About these data: all values are estimated by a machine-learned model of the named method and are neither calculated nor measured. Some random noise has been added.

Estimated capture energy (drop in energy on adding one neutral interstitial to the neutral cluster) for diamond-cubic germanium (Fd-3m) containing interstitial zirconium attached to a vacancy decorated with one In on adjacent substitutional sites (ML-predicted DFT-HSE06): about 2.4 eV.
Question: For a cadmium–manganese defect pair (Cd<sub>Si</sub>–Mn<sub>i</sub>) in zinc-blende SiGe (alloy with ordered site occupancy), what is the binding energy for neutral defects (positive if bound) in ML-predicted DFT-HSE06? Answer: 1.80 eV.
We consider a complex of one vacancy and three P and one Sn on adjoining lattice sites in diamond-cubic germanium, for which the ML-predicted DFT-HSE06 vacancy-dopant cluster binding energy (amount by which the neutral cluster lies below all its isolated neutral parts) is about 3.9 eV.
The ML-predicted DFT-HSE06 value of the binding energy of the added interstitial for the niobium interstitial added to a dopant-vacancy complex of composition Al4V in diamond cubic Si (Fd-3m) (remark: all defects neutral) is 1.4 eV.
Entry for the complex formed by bromine at a substitutional site and a molybdenum interstitial (Br(Ge)–Mo(i)) in germanium (Ge): ML-predicted DFT-HSE06 binding energy Eb (positive = bound) for neutral pair from neutral constituents = 2.27 eV.
Note that the ML-predicted DFT-HSE06 interstitial detachment energy (cost of moving the added interstitial far from the cluster, all species neutral) for diamond cubic Si (#227) containing a single zinc interstitial attached to a single TeV defect is 4.5 eV.
The ML-predicted DFT-HSE06 E_b (> 0 is attractive) for neutral pair from neutral constituents for a complex of a nickel dopant on a germanium site and a hafnium dopant on a germanium site in zinc-blende Si0.5Ge0.5 (alloy in an ordered configuration) is 0.35 eV.
Turning to a complex of one vacancy and three P on adjoining lattice sites in α-germanium with the aluminum interstitial attached, the ML-predicted DFT-HSE06 trap binding energy (last interstitial only, all species neutral, positive if trapped) amounts to 4.89 eV.
For Li on Si's site next to S on Si's site in zinc-blende SiGe (F-43m, an ordered alloy), the ML-predicted DFT-HSE06 E_bind (neutral pair from neutral constituents, positive if bound) is 2.0 eV.
With the ML-predicted DFT-HSE06 functional, the pairing energy (neutral pair from neutral constituents, isolated defects minus complex) for P_Si-Sc_i in zinc-blende SiGe (F-43m, ordered alloy phase) works out to about 0.75 eV.
For a lithium–tantalum defect pair ($\mathrm{Li_{i}}$–$\mathrm{Ta_{Si}}$) in diamond cubic silicon (Fd-3m, #227), the ML-predicted DFT-HSE06 E$_{bind}$ (neutral defects, positive = bound) is 0.74 eV.
In the ML-predicted DFT-HSE06 description of Cd on a lattice site neighboring F on a lattice site in silicon-I, the binding energy (positive if they attract) (between neutral defects) is 2.1 eV.
